Ac₂H₄Se in P4/mmm, Se_H center | ML-r2SCAN with HSE06 band edges (remark: further charges may be stable) | transition level above valence band (0/-1) 2.03 eV
GeLaZn(001) slab in C2/m | ML-r2SCAN+rVV10 | work function 3.16 eV
calcium scandium iridium carbide (Ca₃ScIr₂C₂₀) in P6̄ | ML-DFT (r2SCAN) | plasma frequency 3.15 eV
crystalline Ru₃Pt on an amorphous ZrO₂ substrate, interfacial oxygen 4.5 nm⁻² | ML-DFT (r2SCAN) (remark: a learned potential made the glass; this method failed a lab check) | effective work function 5.29 eV
MgTaCoZn intermetallic in F4̄3m, vanadium atom occupying a Co lattice site | ML-hybrid DFT (HSE06) (remark: further charges may be stable) | transition level above valence band (0/-1) 0.58 eV
Au in I4/mmm, dilute Ge solute | ML-DFT (r2SCAN) | heat of solution from its element 0.65 eV
Ta₂CoV₂ intermetallic in C2/m | ML-DFT (r2SCAN) | shear modulus 72 GPa
calcium cadmium zinc telluride (CaCd₂ZnTe₄) in C2/m, (111) slab | ML-r2SCAN+rVV10 | ionization potential 5.37 eV
Ce3Y13S10N8 in I41/amd | ML-DFT (r2SCAN) | shear modulus 66 GPa
hexagonal InGaO₃(0001)/cubic GeTe(111) stack | ML-r2SCAN+rVV10 (remark: this method failed a lab check) | work of separation 0.65 J/m²
AlPt3Zn12 in P4/mmm, Pt and Zn on each other's sites, charge: 0 | ML-DFT (r2SCAN) | energy to exchange two nearby atoms 0.18 eV
CaGe contact to β-Ga₂O₃(100) | ML-r2SCAN with HSE06 band edges (remark: this method failed a lab check) | electron barrier -0.02 eV
Ga₂Mg₂Na₂O₁₃Re₂ in Amm2 | ML-DFT (r2SCAN) | hole mass 5.1 m_e
non-crystalline (HfO₂)₀.₇₅(BaO)₀.₂₅ | ML-DFT (r2SCAN) (remark: a learned potential made the glass) | static dielectric constant 16.7
BaCuSScTe₂ in Cmcm | ML-hybrid DFT (HSE06) | predicted band gap 0.97 eV
GeSi3S8 in P-4, (111) surface | ML-DFT (r2SCAN) | ionization potential 6.17 eV
Li₂TiMoIr₂ intermetallic in F222 | ML-r2SCAN+rVV10 | bulk modulus 174 GPa
F₂₃O₉Rb₉Sr₄W₃Y₂ in C2/c | ML-DFT (r2SCAN) | electron effective mass 13.5 m_e
hafnium nickel gallium antimonide (Hf₆NiGaSb) in P6̄, (101̄1) slab | ML-DFT (r2SCAN) | surface energy 1.98 J/m2
Au₇Rh₁₀Ga₃ intermetallic in Cm, (110) slab | an ML model of the study of adsorption in HSE06+D4 (starting from r2SCAN's structures) | adsorption energy of N by HSE06+D4 0.07 eV
Li2C2O4 in P21/c | ML-DFT (r2SCAN) | electronic permittivity 2.52
Ta₅Sb₄ contact to ZnO(0001) | ML-DFT (r2SCAN) | interface energy -0.77 J/m²
As₇Ge₂₄RuSn₃₂(101̄) slab in P1 | ML-r2SCAN+rVV10 | surface energy 0.82 J/m2
YPt₂ contact to AlGaN₂(0001) | ML-r2SCAN with HSE06 band edges (remark: this method failed a lab check) | electron barrier 1.99 eV